Estimates, from a fitted model

# ML-estimated fundamental gap [eV]
GeMn₀.₈₈N₂Sr₀.₁₂, 2.5
CsTi₁.₂₃W₀.₇₇O₆, 3.2
HgBi2CuSe4, 0.52
CsK₂BiS₃, 2.2
Zn₀.₄Pb₀.₆SbO₂Br, 2.9
MgTa₂Ge₂Pb₃Se₁₃, 1.3
Sr₀.₂₅Ba₀.₇₅O₂, 3.9
La1.96Pr0.04NO2, 2.1